Approximate values from a learned model for possibly hypothetical materials

orthorhombic BiAsS$_3$ (space group Pna2$_1$), temperature: 300 by ML-r2SCAN => isotropic average of the lattice thermal conductivity tensor at room temperature without isotopic disorder (phonon Boltzmann equation, r2SCAN meta-GGA) 0.76 W/m·K
A-type Dy$_2$O$_3$, oxygen vacancy defect (Vac$_{O}$) by ML-PBE0 (remark: further charges may be stable; 4f levels left out) => (+1/0) level relative to the valence band maximum 4.50 eV
Mg3Ti29Ag3Se36S2 (space group R3m) by ML-r2SCAN => unscreened plasma frequency 1.08 eV
In$_{0.8125}$Al$_{0.1875}$As$_{0.5}$P$_{0.5}$/Hg$_{0.0625}$Zn$_{0.875}$Cd$_{0.0625}$Se$_{0.4375}$Te$_{0.5625}$ heterojunction (substrate: InP(001)) by ML-HSE06 + spin-orbit coupling (remark: this method failed a lab check) => band offset VBM(In$_{0.8125}$Al$_{0.1875}$As$_{0.5}$P$_{0.5}$) − VBM(Hg$_{0.0625}$Zn$_{0.875}$Cd$_{0.0625}$Se$_{0.4375}$Te$_{0.5625}$) -0.09 eV
monoclinic Tb$_2$In$_3$Ag$_3$Hg$_6$S$_{15}$ (space group Pm) by ML-r2SCAN => conduction-band effective mass 0.161 mₑ
cubic ScPt (110)/hexagonal MoTe$_2$ (0001) by ML-r²SCAN+rVV10 (remark: this method failed a lab check) => ideal work of separation (W$_{sep}$) 0.88 J/m2
cubic LiVCoGa (space group F-43m) by ML-r²SCAN+rVV10 => shear modulus G 93 GPa
BAs (110) contacted by NiSi by ML-r2SCAN => interfacial energy 1.56 J/m2
tetragonal NiRhPd$_6$ (space group P4/mmm) by ML-r2SCAN => heat of formation 0.04 eV per atom
In$_{0.6875}$Ga$_{0.3125}$As$_{0.4375}$Sb$_{0.5625}$/Ga$_{0.5}$Al$_{0.5}$Sb heterojunction (substrate: GaSb(001)) by ML-HSE06 + spin-orbit coupling (remark: this method failed a lab check) => band offset VBM(In$_{0.6875}$Ga$_{0.3125}$As$_{0.4375}$Sb$_{0.5625}$) − VBM(Al$_{0.5}$Ga$_{0.5}$Sb) 0.08 eV
triclinic La$_2$Ta$_3$Ir$_3$O$_{12}$ (space group P-1) by ML-r²SCANh => high-frequency relative permittivity 6.90
monoclinic Ba$_3$Sr$_3$Al$_2$P$_6$(010) surface (space group Cc), from the bulk band edges by ML-HSE06 => ionization potential 3.08 eV
Sn (100) contact to PtTe$_2$ monolayer by ML-r²SCAN+rVV10 => rigid work of separation 0.53 J/m2
Li2SnTeS2 (space group Imm2), N on Sn's site, in the growth that favours it most by ML-r²SCAN+rVV10 with HSE06 band edges (remark: further charges may be stable) => defect formation energy with E$_F$ halfway between the VBM and CBM 3.57 eV
ZrSiSe contact to MoTe$_2$ monolayer by ML-r²SCAN+rVV10 => rigid work of separation 0.31 J/m2
hexagonal MoTe$_2$ (0001)/orthorhombic InS (010) heterostructure by ML-r²SCAN+rVV10 with HSE06 band edges => band offset VBM(MoTe$_2$) − VBM(InS) 1.39 eV
tetragonal TiCrRuAl (space group P4bm) by ML-r2SCAN (remark: without LO-TO splitting) => highest phonon wavenumber at q = 0 (without LO–TO splitting) 363 cm^-1
monoclinic Hf$_4$Sn$_6$Sb$_4$As$_6$O$_{45}$ (space group C2/m), neutral oxygen vacancy defect (Vac$_{O}$), O-rich chemical potentials by ML-r2SCAN => E$_f$ 2.73 eV
Pt (111) contact to InSe monolayer by ML-r²SCAN+rVV10 => rigid work of separation 0.88 J/m2
monoclinic Ca$_2$I$_3$F (space group C2/m) by ML-HSE06 => predicted bandgap 4.63 eV
rhombohedral Nb$_{14}$PTe$_{13}$ (space group R3) by ML-r2SCAN => predicted bandgap 0.00 eV
Cr6ScAs (space group R-3) by ML-r2SCAN => unscreened plasma frequency 1.63 eV
monoclinic Cs$_2$SrCeO$_4$ (space group P2/m) by ML-PBEsol => heat of formation -2.48 eV per atom
orthorhombic BeNi$_2$WO$_6$ (space group Cmcm) by ML-r2SCAN (remark: without LO-TO splitting) => highest phonon wavenumber at q = 0 (without LO–TO splitting) 971 cm^-1